Machine-learning estimates, not calculations

Ce (111) on a B-terminated HfB2 (0001) (aluminium diboride type) substrate was studied in surrogate r²SCAN+rVV10 (remark: this method has passed no lab check, and failed one on pairs that react), where its reversible work per unit area to separate the interface into two free surfaces equals 5.69 J/m2.
cubic Ta3Al2C (100)/rhombohedral IrF3 (10-11) was studied in surrogate r²SCAN+rVV10 (remark: this method failed a lab check: work of separation), where its work per unit area to separate the interface into two free surfaces equals 4.19 J/m2.
Within surrogate r²SCAN+rVV10, tetragonal RbAgO (110)/trigonal Ge2Sb2Te5 (0001) is found to have a work per unit area to separate the interface into two free surfaces of 0.34 J/m2.
Within surrogate r²SCAN+rVV10, fcc Ag (110)/rhombohedral Sr2NI (0001) (remark: this method failed a lab check: work of separation) is found to have a work per unit area to separate the interface into two free surfaces of 0.36 J/m2.
Within surrogate r²SCAN+rVV10, Be (0001) on a Ti-terminated Ti3SiC2 (0001) (312 MAX type) substrate (remark: this method has passed no lab check, and failed one on pairs that react) is found to have a reversible work per unit area to separate the interface into two free surfaces of 4.3 J/m2.
Within surrogate r²SCAN+rVV10, Pm-3m UO3(110) on I-42d CuInSe2(103) is found to have a work per unit area to separate the interface into two free surfaces of 0.66 J/m2.
Within surrogate r²SCAN+rVV10, hexagonal BaAg5 (11-21)/tetragonal Cu2ZnGeS4 (001) (remark: this method failed a lab check: work of separation) is found to have a work per unit area to separate the interface into two free surfaces of 1.12 J/m2.
Within surrogate r²SCAN+rVV10, P6/mmm NbAu2(11-20) on Fm-3m CaSe(100) (remark: this method failed a lab check: work of separation) is found to have a work per unit area to separate the interface into two free surfaces of 1.3 J/m2.